Note: every value here is a machine-learned estimate of the named method's result; none was calculated or measured. Some random noise has been added.

If surrogate HSE06 is used for a complex of an interstitial H atom and the Mn_i defect at nearest-neighbour separation in GeO2 (P42/mnm), the resulting pairing energy (isolated neutral defects minus neutral pair, positive if bound) is 0.4 eV.
For vanadium on the Ge sublattice immediately neighbouring a vacant lattice site in germanium, surrogate HSE06 gives the neutral-pair binding energy (positive when the pair is more stable than its separate neutral parts) as about 2.2 eV.
This section concerns Ta substituting for In as a nearest neighbour of an extra O atom between lattice sites in In0.5Ga0.5As, with In and Ga in alternate (001) planes (the real alloy is mostly random), whose binding energy (neutral pair relative to its separate neutral parts, positive if bound) in surrogate HSE06 is 2.0 eV.
Next is substitutional Si on the S site paired with substitutional B on the Mo site at nearest-neighbour distance in bulk 2H-MoS2, where surrogate HSE06 puts the pair binding strength (energy by which the neutral pair lies below its separate neutral constituents) at about 1.2 eV.
The relaxed separation work that surrogate r2SCAN+rVV10 assigns to anti-CdI2-type Ta2C(0001) coated with Li(110), with 3.7 atoms of Cl per square nanometre at the boundary (remark: this method has passed no lab check, and failed one on pairs that react) is 1.7 J/m².
